Predictions of a model fitted to DFT for materials that may not exist:

amorphous Hf$_{19.3}$Na$_{14.7}$Lu$_8$O$_{58}$ / ML-r2SCAN with HSE06's shift (remark: a learned potential made the glass; this method failed a lab check) / estimated Tauc gap 5.26 eV
amorphous Sb16Se65Te19 / ML-r2SCAN with HSE06's shift (remark: a learned potential made the glass; this method failed a lab check) / estimated Tauc gap 0.94 eV
amorphous Si$_{23}$Li$_{10.7}$Al$_6$O$_{60.3}$ / ML-r2SCAN with HSE06's shift (remark: a learned potential made the glass; this method failed a lab check) / estimated Tauc gap 6.76 eV
amorphous GeSbS (atomic ratio Ge:Sb:S = 44:39:17) / ML-r2SCAN with HSE06's shift (remark: a learned potential made the glass; this method failed a lab check) / estimated Tauc gap 0.27 eV